Ra4Nb3FeO12 (P1) by ML-DFT (r2SCAN) -> shear modulus G 68 GPa